# Values estimated by a neural network

## Cs2RbMoCl6 in Fm-3m, No. 225
ML-r2SCAN+U+rVV10 results
electron effective mass for density of states calculations: 1.71 m0

## TaAlO4 in I4_1/amd, No. 141
ML-r2SCAN meta-GGA results
electron effective mass for density of states calculations: 3.9 m0

## CaAgMgF6 in P42nm
ML-r2SCAN meta-GGA results
electron effective mass for density of states calculations: 17.8 m0

## C3H5Br13Te2 in C2/c, No. 15
ML-r2SCAN+rVV10 results
electron effective mass for density of states calculations: 3.3 m0

## K3RbTe12Ir6Rh2 in P21/c
ML-r2SCAN+rVV10 results
electron effective mass for density of states calculations: 1.18 m0

## Li6Mg6Al6O19 in P-3m1, No. 164
ML-r2SCAN meta-GGA results
electron effective mass for density of states calculations: 1.58 m0

## Li2HfO3 in C2/c, No. 15
ML-r2SCAN meta-GGA results
electron effective mass for density of states calculations: 1.09 m0

## CsKAgTeBr in Cmc21
ML-r2SCAN+rVV10 results
electron effective mass for density of states calculations: 0.27 m0

## TlNbI3Br3 in R3, No. 146
ML-r2SCAN+rVV10 results
electron effective mass for density of states calculations: 3.3 m0

## YOCl in Pmmn, No. 59
ML-r2SCAN+rVV10 results
electron effective mass for density of states calculations: 1.01 m0

## MnInICl in R3m, No. 160
ML-r2SCAN+rVV10 results
electron effective mass for density of states calculations: 3.1 m0

## Y4Pd3O12 in P-1, No. 2
ML-r2SCAN meta-GGA results
electron effective mass for density of states calculations: 4.3 m0

## B9H19O5P in P-1, No. 2
ML-r2SCAN+rVV10 results
electron effective mass for density of states calculations: 4.5 m0

## Ag6CuF8 in C2/m, No. 12
ML-r2SCAN meta-GGA results
electron effective mass for density of states calculations: 0.57 m0

## KTiS6 in Cc, No. 9
ML-r2SCAN+rVV10 results
electron effective mass for density of states calculations: 6.9 m0

## ScClF6 in P2_1, No. 4
ML-r2SCAN+rVV10 results
electron effective mass for density of states calculations: 8.3 m0

## Cs2ZnSnSe4 in I-42m
ML-r2SCAN+rVV10 results
electron effective mass for density of states calculations: 0.44 m0

## C15H15NSe2 in P-1
ML-r2SCAN+rVV10 results
electron effective mass for density of states calculations: 5.2 m0

## Cs2Sc2NpS6 in C2/m
ML-r2SCAN+rVV10 results
electron effective mass for density of states calculations: 6.1 m0

## BaLi2SnO3S in Cm, No. 8
ML-r2SCAN+rVV10 results
electron effective mass for density of states calculations: 0.46 m0

## Rb3YSc4Se7S2 in P-1, No. 2
ML-r2SCAN+rVV10 results
electron effective mass for density of states calculations: 1.34 m0

## CsTaAs2WO11 in P-3m1, No. 164
ML-r2SCAN meta-GGA results
electron effective mass for density of states calculations: 1.28 m0

## C16H20P2OS in P-1, No. 2
ML-r2SCAN+rVV10 results
electron effective mass for density of states calculations: 5.3 m0

## C8H6F3NO in P-1, No. 2
ML-r2SCAN+rVV10 results
electron effective mass for density of states calculations: 6.3 m0

## RaLa2NiO5 in Immm, No. 71
ML-r2SCAN+U results
electron effective mass for density of states calculations: 0.80 m0

## Rb2WBr4Cl2 in C2/m
ML-r2SCAN+U+rVV10 results
electron effective mass for density of states calculations: 4.1 m0

## CeLa4O6(OH)2Cl in Cc, No. 9
ML-r2SCAN+U results
electron effective mass for density of states calculations: 15.5 m0

## Hf2GaAsSe4 in P1, No. 1
ML-r2SCAN+rVV10 results
electron effective mass for density of states calculations: 0.99 m0

## CsSc(SeO4)2 in R-3, No. 148
ML-r2SCAN+U results
electron effective mass for density of states calculations: 1.51 m0

## MnP2F2 in C2/m, No. 12
ML-r2SCAN+rVV10 results
electron effective mass for density of states calculations: 2.16 m0

## Rb2Ag2ThSe4 in C2/m, No. 12
ML-r2SCAN+rVV10 results
electron effective mass for density of states calculations: 0.76 m0

## Y2ZnMnO6 in P2_1/c, No. 14
ML-r2SCAN+U results
electron effective mass for density of states calculations: 2.8 m0